Properties predicted by machine learning:

| compound | space group | case | theory | remark | result |
|---|---|---|---|---|---|
| a-Si0.35Ta0.28Y0.2Al0.17O1.955 | - | - | ML-HSE06 | a learned potential made the glass | estimated Eg including tail states 5.16 eV |
| lutetium phosphate (110) (I4_1/amd) on top of carbon (0001) (P6_3/mmc) | - | - | ML-r²SCAN+rVV10 | this method failed a lab check | work of interfacial separation 0.31 J/m2 |
| Cu3Au(111) on ThO2(111) (fluorite structure) | - | - | ML-r²SCAN+rVV10 | this method failed a lab check | work of separation (WoS) 0.89 J/m2 |
| tungsten monoboride on an aluminum nitride (0001) substrate | - | - | ML-r²SCAN with HSE06 band edges | this method failed a lab check | φBn 2.82 eV |
| KNaPb2Br6 | R3 | - | ML-r²SCAN+rVV10 | - | estimated Eg 3.32 eV |
| As11 Co2 P12 Si23 (11-20) | P3m1 | - | ML-r²SCAN | - | specific surface energy 1.20 J/m2 |
| Be3W/amorphous hafnium oxide gate stack | - | - | ML-r²SCAN | a learned potential made the glass | unrelaxed W_sep 3.38 J/m2 |
| lanthanum monogermanide on a Ga2AsSb (001) substrate | - | - | ML-r²SCAN with HSE06 band edges | this method failed a lab check | φBn -0.16 eV |
| interface of β-Ga1.75Al0.25O3 with β-Al1.25In0.25Ga0.5O3, strained to β-Al0.5In0.25Ga1.25O3 (−201) | - | - | an ML model of a dielectric-dependent hybrid + SOC | this method failed a lab check | Ev(β-Al0.25Ga1.75O3) - Ev(β-Al1.25In0.25Ga0.5O3) 0.13 eV |
| F46 Ga7 Mo1 Na7 V7 (13-2) | C2/c | from the bulk band edges | ML-r²SCAN+U | - | VBM depth below vacuum 4.74 eV |
| Al3 Hf1 Si1 | Pmma | - | ML-r²SCAN | - | plasma energy ħω_p 4.70 eV |
| S3 Sb1 Tl3 | R3m | - | ML-HSE06 | - | estimated Eg 1.87 eV |
| Ba3N2 | Ia-3 | neutral N vacancy, N-rich | ML-r²SCAN | - | formation enthalpy 0.99 eV |
| Al0.3125Ga0.6875As/AlP on GaAs(001) | - | - | ML-HSE06 + SOC | this method failed a lab check | Ev(Al0.3125Ga0.6875As) - Ev(AlP) 0.75 eV |
| Al5 Ni1 Rh6 | Cmmm | - | ML-r²SCAN | - | estimated Eg 0.00 eV |
| interface of Cd0.4375Zn0.5625Se with In0.625Ga0.375As0.125P0.875, strained to GaP (001) | - | - | ML-HSE06 + SOC | this method failed a lab check | Ev(Zn0.5625Cd0.4375Se) - Ev(In0.625Ga0.375As0.125P0.875) -0.42 eV |
| Pd3 Rh10 Si5 Ta3 | P-1 | - | ML-PBEsol + SOC | - | bulk resistivity at room temperature 88 μΩ-cm |
| K1 S4 Sr1 Ta1 | P6_322 | - | ML-r²SCAN+rVV10 | - | me* 1.52 m₀ |
| V3Pd on an AlGaN2 (10-10) substrate | - | - | ML-r²SCAN with HSE06 band edges | this method failed a lab check | φBn 1.60 eV |
| La(111) on KBr(001) (rock salt structure) | - | - | ML-r²SCAN+rVV10 | this method failed a lab check | work of separation (WoS) 0.41 J/m2 |
| Al4 Ce1 Na4 O12 Sn1 | P2_1 | - | ML-HSE06 | - | estimated Eg 4.07 eV |
| As8 Ba1 Fe8 Sr3 | I4/mmm | - | ML-r²SCAN | - | compression modulus 59 GPa |
| YRh on AlN(000-1) | - | - | ML-r²SCAN with HSE06 band edges | this method failed a lab check | φBn 2.66 eV |
| Cu1 La1 Ni1 | Pnma | - | ML-r²SCAN | - | estimated Eg 0.00 eV |